According to ML-r2SCAN, La4ZnFe7Co (P6mm) has a lowest unscreened intraband plasma energy over electric-field directions of 1.66 eV.

At the ML-r²SCAN+SOC level, HfNCl (hafnium nitride chloride) (#59) shows a valence-band spin-splitting constant of 0.0000 eV Å.

At the ML-r2SCAN level, Zr4Zn3CuPdPt (F-43m) shows an electronic density of states at the Fermi level N(EF) of 0.73 per eV per atom.

At the ML-r²SCAN+SOC level, Sr2(AsO4)(OH) (P1) shows an energy separation of the spin-split conduction bands of 0.0 meV.